Neural-network predictions for known or invented materials (not simulated directly).

At the ML-r²SCAN level, CuTi(PSe4)2 (space group P21/m) shows a Debye temperature of 178 K.

At the ML-r²SCAN level, Sc2In3Ge2 (space group C2/m) shows a Debye temperature of 288 K.